- Al2VO4 [R3, rhombohedral]: ML-r2SCAN+U E_f -3.02 eV/atom
- LiTlSr2Mg4W2O8(PO4)4 [R3]: ML-r2SCAN+rVV10 E_f -2.68 eV/atom
- Ba3CaSn2 [Ibam]: ML-DFT (r2SCAN) E_f -0.74 eV/atom
- Ni2PdS4 [P-1, triclinic]: ML-DFT (r2SCAN) E_f -0.40 eV/atom
- CaMnLaSn2 [I-4m2, tetragonal]: ML-DFT (r2SCAN) E_f -0.66 eV/atom
- CsTlWCl6 [P312]: ML-r2SCAN+U E_f -1.38 eV/atom
- LiMgZnInO4 [P2/m, monoclinic]: ML-hybrid DFT (HSE06) E_f -1.95 eV/atom
- Ta2TeMoO8 [Cm, monoclinic]: ML-hybrid DFT (HSE06) E_f -2.22 eV/atom